Calculated results with some random noise added

Within approximate HSE06, Si on Ge's site next to a vacancy of O in rutile GeO2 (space group P42/mnm) is found to have a binding energy (positive if they attract) (Si_Ge(0) + v_O(0) → Si_Ge–v_O(0)) of -0.15 eV.
The Fe-vacancy pair (Fe_Ga–V_N) in alpha-GaN was studied in approximate HSE06, where its transition level above valence band (+1/0) equals 1.29 eV.
The vacancy-H pair (V_Si–H_i) in alpha-quartz SiO2 was studied in approximate HSE06, where its binding energy (positive if they attract) (v_Si(-1) + H_i(+1) → v_Si–H_i(0)) equals 3.96 eV.
Within approximate HSE06, the Si-vacancy pair (Si_B–V_N) in hexagonal BN (remark: Si_B–v_N(0) has rearranged away from the named sites) is found to have a transition level above valence band (0/-1) of 4.43 eV.
Within approximate HSE06, the Hf-H pair (Hf_Al–H_i) in θ-Al2O3 (space group C2/m, monoclinic) is found to have a binding energy (positive if they attract) (Hf_Al(+1) + H_i(-1) → Hf_Al–H_i(0)) of 1.13 eV.
Within approximate HSE06, the F-N pair (F_O–N_O) in anatase TiO2 (remark: F_O–N_O(+8) may not be converged; the host may rearrange around N_O(+7); N_O(+7) may not be converged) is found to have a binding energy (positive if they attract) (F_O(+1) + N_O(+7) → F_O–N_O(+8)) of -1.3 eV.
The Ga-Ga pair (Ga_Mg–Ga_Mg) in periclase (MgO) was studied in approximate HSE06, where its binding energy (positive if they attract) (Ga_Mg(-1) + Ga_Mg(-1) → Ga_Mg–Ga_Mg(-2)) equals -0.32 eV.
Within approximate HSE06, the F-Si pair (F_O–Si_Ga) in monoclinic Ga2O3 is found to have a binding energy (positive if they attract) (Fermi level at the host's own trapped hole's level) of -0.79 eV.
A zinc divacancy (V_Zn–V_Zn) in zinc blende ZnS was studied in approximate HSE06 (remark: v_Zn–v_Zn can rearrange into a lower defect), where its binding energy (positive if they attract) (v_Zn(-2) + v_Zn(0) → v_Zn–v_Zn(-2)) equals 1 eV.
Within approximate HSE06, the Mg-vacancy pair (Mg_Si–V_Si) in 4H-SiC (space group P6_3mc, hexagonal) (remark: Mg_Si–v_Si(-1) can rearrange into a lower defect; the host may rearrange around Mg_Si–v_Si(-1); Mg_Si–v_Si(-2) can rearrange into a lower defect; Mg_Si–v_Si can rearrange into a lower defect) is found to have a transition level below conduction band (-1/-2) of 1.04 eV.
Within approximate HSE06, the P-Re pair (P_Se–Re_W) in 2H-WSe2 (remark: the donor level of Re_W is probably too deep) is found to have a binding energy (positive if they attract) (P_Se(-1) + Re_W(+1) → P_Se–Re_W(0)) of 0.48 eV.
Within approximate HSE06, the Mg-vacancy pair (Mg_In–V_In) in bixbyite In2O3 (remark: the host may rearrange around v_In(+1)) is found to have a binding energy (positive if they attract) (Mg_In(-1) + v_In(+1) → Mg_In–v_In(0)) of 1.02 eV.
Within approximate HSE06, the Sc-vacancy pair (Sc_Hf–V_O) in HfO2 (space group Pca2_1, orthorhombic) is found to have a binding energy (positive if they attract) (Sc_Hf(-1) + v_O(-2) → Sc_Hf–v_O(-3)) of -0.4 eV.
Within approximate HSE06, the Li-O pair (Li_Al–O_N) in wurtzite AlN is found to have a binding energy (positive if they attract) (between neutral defects) of 5.53 eV.
Within approximate HSE06, the Si-vacancy pair (Si_Ga–V_As) in zinc blende GaAs (remark: Si_Ga–v_As(-1) can rearrange into a lower defect; Si_Ga–v_As can rearrange into a lower defect) is found to have a transition level below conduction band (0/-1) of 0.49 eV.
Within approximate HSE06, Te on As's site next to a vacancy of In in CuAu-I ordered InGaAs2 (space group P-4m2) (an ordered alloy) (remark: v_In can rearrange into a lower defect) is found to have a binding energy (positive if they attract) (Te_As(+1) + v_In(-1) → Te_As–v_In(0)) of 1.11 eV.
Diffusion of Sn-site Ga via Sn vacancies in rutile SnO2 (space group P4_2/mnm, tetragonal) (charge state -5) was studied in approximate r2SCAN (remark: r2SCAN's barrier changed by -0.32 eV from the smaller supercell to the larger, so it may not be converged in the cell's size; The guest and the vacancy have formal charges of one sign, so they may repel, and be kept together only by the definition), where its migration barrier (along [0 0 1]) equals 1.85 eV.
A fluorine divacancy (V_F–V_F) in CaF2 (space group Fm-3m, cubic) was studied in approximate HSE06, where its transition level below conduction band (+1/0) equals 2.02 eV.
Within approximate HSE06, the Si-H pair (Si_Zn–H_i) in wurtzite ZnO (space group P6_3mc, hexagonal) is found to have a transition level above valence band (+3/+1) of 2.51 eV.
Within approximate r2SCAN, In migration by the interstitial mechanism in GaSb (space group F-43m) (zinc-blende, charge +1) is found to have a migration barrier (in all three dimensions) of 1.39 eV.
Within approximate HSE06, the Ge-N pair (Ge_La–N_O) in hexagonal La2O3 (space group P-3m1, trigonal) is found to have a transition level above valence band (+3/+2) of 1.27 eV.
Within approximate HSE06, the P-vacancy pair (P_Ge–V_Ge) in zinc blende SiGe (space group F-43m, cubic) (alloy with ordered site occupancy) (remark: P_Ge–v_Ge(+1) can rearrange into a lower defect; P_Ge–v_Ge(0) can rearrange into a lower defect; P_Ge–v_Ge can rearrange into a lower defect) is found to have a transition level above valence band (+1/0) of 0.48 eV.
Within approximate r2SCAN, interstitial Li (Li_i) diffusion in tetragonal ZrO2 (space group P4_2/nmc, tetragonal) (charge state +1) (remark: The r2SCAN search in the smaller supercell gave a path whose top lies 1.9 eV above this path's highest saddle in that same cell; r2SCAN's barrier changed by +1.64 eV from the smaller supercell to the larger, so it may not be converged in the cell's size; With this defect the whole of the smaller supercell can distort from the tetragonal structure, and fall in r2SCAN by 0.6 eV) is found to have a migration barrier (in all three dimensions) of 2.16 eV.
Within approximate HSE06, P on Si's site next to S on Si's site in diamond cubic Si (space group Fd-3m) is found to have a binding energy (positive if they attract) (between neutral defects) of 1.52 eV.
Interstitial Be (Be_i) diffusion in zircon-type HfSiO4 (space group I4_1/amd, tetragonal) (charge state +2) was studied in approximate r2SCAN, where its migration barrier (along [0 0 1]) equals 0.48 eV.
Within approximate r2SCAN, interstitial Sn (Sn_i) diffusion in bixbyite Sc2O3 (space group Ia-3, cubic) (charge state +4) is found to have a migration barrier (in all three dimensions) of 2.26 eV.
The Sn-H pair (Sn_Ge–H_i) in alpha-Ge was studied in approximate HSE06, where its binding energy (positive if they attract) (Sn_Ge(0) + H_i(+1) → Sn_Ge–H_i(+1)) equals -0.15 eV.
Within approximate HSE06, the C-vacancy pair (C_N–V_N) in β-Si3N4 (space group P6_3/m, hexagonal) is found to have a transition level below conduction band (0/-1) of 2.05 eV.
Within approximate HSE06, interstitial vanadium diffusion in garnet Y3Al5O12 (space group Ia-3d, cubic) (charge state +4, unpaired electrons: 1) (remark: In r2SCAN a form with the displaced host atom further from the guest, or the host further rearranged, lies up to 0.2 eV below the lowest compact form) is found to have a migration barrier (in all three dimensions) of 1.2 eV.
Within approximate HSE06, the Mo-vacancy pair (Mo_W–V_S) in 2H-WS2 is found to have a binding energy (positive if they attract) (Mo_W(0) + v_S(-1) → Mo_W–v_S(-1)) of 0.15 eV.
Within approximate HSE06, interstitial Co (Co_i) diffusion in rhombohedral LiTaO3 (space group R3c, rhombohedral) (charge state +1, unpaired electrons: 2) is found to have a migration barrier (within the (0 0 1) plane) of 1.18 eV.
Within approximate HSE06, the La-W pair (La_Hf–W_Hf) in HfZrO4 (space group Pc, monoclinic) (alloy with ordered site occupancy) is found to have a binding energy (positive if they attract) (La_Hf(-1) + W_Hf(-1) → La_Hf–W_Hf(-2)) of -0.05 eV.